{"compound": "Ba2SnSb4S10", "space_group": "P42/mbc", "system": "at 300 K", "method": "ML-r²SCAN+rVV10", "thermal diffusivity due to phonons [mm²/s]": 0.46}
{"compound": "Fr2LiMnF6", "space_group": "No. 139", "system": "at 300 K", "method": "ML-r²SCAN+U", "thermal diffusivity due to phonons [mm²/s]": 0.59}
{"compound": "NV2O6", "space_group": "No. 8", "system": "at 300 K", "method": "ML-r²SCAN+U", "thermal diffusivity due to phonons [mm²/s]": 1.43}
{"compound": "Sr2CaO3", "space_group": "No. 164", "system": "at 300 K", "method": "ML-r²SCAN", "thermal diffusivity due to phonons [mm²/s]": 3.28}